Machine-learning estimates, not calculations

bixbyite In2O3 in Ia-3, Mn on In's site next to Na on In's site | ML-HSE06 | binding energy (positive if they attract) (Mn_In(0) + Na_In(-2) → Mn_In–Na_In(-2)): 0.2 eV
4H-silicon carbide, V_Si–P_C complex | surrogate HSE06 | binding energy (positive if they attract) (P_C(+1) + v_Si(-1) → P_C–v_Si(0)): 2.44 eV
HZO (HfZrO4) in Pc, V_Zr–B_Zr complex, long-range-ordered alloy | ML-predicted HSE06 | binding energy (positive if they attract) (B_Zr(0) + v_Zr(0) → B_Zr–v_Zr(0)): 1.21 eV
IGZO (InGaZnO4) in P2/m, V_Ga–Hf_Zn complex, long-range-ordered alloy | ML-predicted HSE06 | binding energy (positive if they attract) (Hf_Zn(+2) + v_Ga(-2) → Hf_Zn–v_Ga(0)): 1.93 eV
rhombohedral LaAlO3 in R-3c, Al on La's site next to C on Al's site | estimated HSE06 | binding energy (positive if they attract) (Al_La(-1) + C_Al(-2) → Al_La–C_Al(-3)): 1.02 eV
cubic yttria in Ia-3, Mo_Y–Al_Y complex | ML-HSE06 | binding energy (positive if they attract) (Al_Y(0) + Mo_Y(0) → Al_Y–Mo_Y(0)): 0.32 eV
gallium(III) phosphide (GaP), C_i–W_Ga complex | surrogate HSE06 | binding energy (positive if they attract) (W_Ga(0) + C_i(-1) → W_Ga–C_i(-1)): 1.82 eV
wurtzite beryllia in P63mc, V_O–Ta_Be complex | estimated HSE06 | binding energy (positive if they attract) (Ta_Be(+1) + v_O(0) → Ta_Be–v_O(+1)): 2.28 eV